These calculated values have been blurred a little, so none is exact

At the approximate HSE06 level, the V_Zn defect in the first coordination shell of Cu substituting for Zn in wurtzite ZnO shows a binding energy for E_F pinned at mid-gap of 0.8 eV.
According to approximate HSE06, C substituting for Si next to S replacing an O atom in α-quartz SiO2 (remark: C_Si–S_O can rearrange into a lower defect; the host may rearrange around C_Si–S_O(+2); S_O(+2) may not be converged; the host may rearrange around S_O(+2)) has a binding energy with the Fermi level at the valence band's top of 1.56 eV.
At the approximate HSE06 level, substitutional La on the Hf site adjacent to the N-on-O substitution in Hf0.5Zr0.5O2 in hafnia's polar orthorhombic form, with Hf and Zr in alternate (001) planes shows a binding energy with the Fermi level at mid-gap of -0.41 eV.
According to approximate HSE06, the nearest-neighbour configuration of one Ta atom in place of a host Zr atom and Mg at a site normally held by Zr in monoclinic ZrO2 has a neutral complex dissociation energy of 3.63 eV.
At the approximate HSE06 level, Sn at a Ge site next to Sn at a Ge site in diamond-cubic Ge (Fd-3m) shows a binding energy associated with Sn_Ge(0) + Sn_Ge(0) → Sn_Ge–Sn_Ge(0) of -0.29 eV.
At the approximate HSE06 level, a complex of arsenic in place of one silicon atom and sulfur substituting for carbon in 4H-SiC shows a pair binding energy at total charge +2 of -0.34 eV.
According to approximate HSE06, hafnium replacing an aluminum atom next to lanthanum at an aluminum site in alpha-Al2O3 (R-3c) has a binding energy in the neutral charge state of 0.69 eV.
At the approximate HSE06 level, Zn substituting for Si paired with an extra, interstitial H atom in silicon shows a binding energy (attraction positive) for Zn_Si(-2) + H_i(+1) → Zn_Si–H_i(-1) of 1.76 eV.
At the approximate HSE06 level, the F_O-H_i complex in rock-salt MgO shows an energy lowering upon pairing, F_O(+1) + H_i(-1) → F_O–H_i(0) of 2.23 eV.
According to approximate HSE06, an O_i interstitial beside substitutional Zr on the Ga sublattice in β-Ga2O3 has a binding energy (positive if they attract) (Fermi level at mid-gap) of 0.21 eV.
At the approximate HSE06 level, a nearest-neighbor pair of tin at a gallium site and indium in place of one gallium atom in zinc-blende GaAs (F-43m) shows a neutral binding energy of -0.04 eV.
According to approximate HSE06, the La vacancy adjacent to Y at a site normally held by La in hexagonal La2O3 (remark: the host may rearrange around Y_La–v_La(0); the host may rearrange around v_La(0)) has a neutral-state association energy of 0.46 eV.
According to approximate HSE06, a Ta_W substitution paired with a missing tungsten atom in 2H-WS2 (P63/mmc) (remark: Ta_W–v_W(-3) may not be converged) has a complex binding energy, Ta_W(-1) + v_W(-2) → Ta_W–v_W(-3) of -0.42 eV.
According to approximate HSE06, the Nb_Hf-Sr_Hf pair in monoclinic HfO2 (P21/c) (remark: the host may rearrange around Sr_Hf(0)) has a charge-neutral pair binding energy of 3.57 eV.
According to approximate HSE06, Ga substituting for Sn paired with Nb on the Sn site in rutile SnO2 (P42/mnm) has a neutral complex dissociation energy of 2.48 eV.
According to approximate HSE06, a vacancy on the O sublattice and the V_O defect side by side in rhombohedral LaAlO3 (R-3c) has a binding energy (positive if they attract) (between neutral defects) of 0.71 eV.
According to approximate HSE06, Mg on the In sublattice and the In vacancy on neighbouring sites in bixbyite In2O3 (Ia-3) (remark: Mg_In–v_In(+2) can rearrange into a lower defect; the host may rearrange around Mg_In–v_In(+2); the host may rearrange around Mg_In(+1); v_In(+2) can rearrange into a lower defect; the host may rearrange around v_In(+2)) has a Fermi-level-dependent binding energy at the host's own trapped hole's level of 0.53 eV.
According to approximate HSE06, the nearest-neighbour pair of a vacancy on the Ga sublattice and one Sn atom in place of a host Ga atom in alpha-GaN has a complex binding energy with E_F at the valence band's top of -0.24 eV.
At the approximate HSE06 level, a sodium atom occupying a cadmium site next to a Na_Cd substitution in sphalerite-type CdTe shows a binding energy at E_F = the conduction band's bottom of -0.3 eV.
At the approximate HSE06 level, the nearest-neighbour configuration of P at a site normally held by Se and a vacancy on the Se sublattice in 2H-WSe2 (P63/mmc) (remark: P_Se–v_Se(-2) has its parts in two layers) shows a charge-conserving binding energy for P_Se(-1) + v_Se(-1) → P_Se–v_Se(-2) of -0.09 eV.
At the approximate HSE06 level, O at a N site beside C in place of one B atom in h-BN (P63/mmc) shows an association energy for C_B(0) + O_N(+1) → C_B–O_N(+1) of -0.72 eV.
According to approximate HSE06, the Be_Al-V_Al complex in wurtzite AlN (P63mc) (remark: Be_Al–v_Al can rearrange into a lower defect; v_Al can rearrange into a lower defect) has an association energy for Be_Al(-1) + v_Al(-1) → Be_Al–v_Al(-2) of -0.49 eV.
At the approximate HSE06 level, a missing Cu atom beside a Na_Cu substitution in cuprite (Cu2O) (remark: the host may rearrange around v_Cu(0)) shows a neutral binding energy of 0.61 eV.
At the approximate HSE06 level, a complex of S on the P site and interstitial H in zinc-blende GaP (F-43m) shows a neutral binding energy of 2.2 eV.
At the approximate HSE06 level, the Al_Ti-Sc_Ti complex in tetragonal SrTiO3 (remark: sensitive to the host's soft mode; the perfect host can distort, which the reference lacks; the host may rearrange around Al_Ti–Sc_Ti(0)) shows a fixed-charge binding energy (q = 0) of 0.58 eV.
At the approximate HSE06 level, the nearest-neighbour configuration of O at an interstitial site and Al at a site normally held by Y in cubic Y2O3 shows a neutral binding energy of 0.57 eV.